Throughout this document, values are a machine-learned model's estimates of what the named functional would produce, not calculations or measurements. Some random noise has been added.

Entry for the complex formed when an interstitial O atom joins the vacancy-dopant cluster B2V in Ge: ML-predicted HSE06 interstitial binding energy (relative to the existing neutral cluster and a distant neutral interstitial, positive if bound) = about 3.6 eV.
For the Ba(110)-on-TiN(110) (rock salt structure) interface carrying an amount of P equivalent to 1.33 ML (remark: this method has passed no lab check, and failed one on pairs that react), the ML-predicted r2SCAN+rVV10 film-substrate work of separation (including relaxation, with the impurity remaining on the surface where it is more stable) is 1.17 J/m2.
In the case of the Pt interstitial and a single Cu interstitial on neighbouring sites in rutile TiO2, the defect binding energy (pair and separate parts all uncharged, positive means bound) from ML-predicted HSE06 is about -0.1 eV.
The binding energy for the 1NN complex of a substitutional Ni atom with Al at an interstitial site in Ge (remark: all defects neutral), according to ML-predicted HSE06, is about 2.8 eV.
As for an interface between Na and Si(110) containing an extra vanadium atom between lattice sites (remark: an idealized interface), the dopant segregation energy (positive if the dopant prefers the semiconductor interior to every interface site) with ML-predicted r2SCAN comes out at -1.09 eV.
